Properties predicted by machine learning (not calculations):

When As3Pt3In8 (C2/m, No. 12) is calculated with ML-DFT-r2SCAN, the resistivity times mean free path along worst axis is 66 ×10⁻¹⁶ Ω m².

When Y6SnAs2Te3 (C2/m) is calculated with ML-r2SCAN+rVV10, the resistivity times mean free path along worst axis is 32.1 ×10⁻¹⁶ Ω m².